# Predictions of a model fitted to DFT for known or invented materials (not calculations)

crystal, symmetry, theory, absorption of a small sphere in water (700 to 1350 nm) [μm²/μm³]
VMoIn2, P4/mmm, ML-r²SCAN, 4.17
LaCaAu2, C2/c, ML-r²SCAN, 6.07